# Machine-learning estimates for materials that may not exist

AlBiCa₂O₅ (Cmc2₁, no. 36) | ML-r²SCAN shifted to the HSE06 gap with spin–orbit coupling | real part of the refractive index for E ∥ c at 589 nm: 2.15
SnSr₃O₂Br₆ (P3̄m1, no. 164) | ML-r²SCAN+rVV10 shifted to the HSE06 gap | real part of the refractive index for E ∥ c at 589 nm: 1.85
SbNb2O7F (Cmmm) | ML-r²SCAN shifted to the HSE06 gap | real part of the refractive index for E ∥ c at 589 nm: 2.42
Ba4AsPBr2 (P2/m) | ML-r²SCAN+rVV10 shifted to the HSE06 gap | real part of the refractive index for E ∥ c at 589 nm: 2.71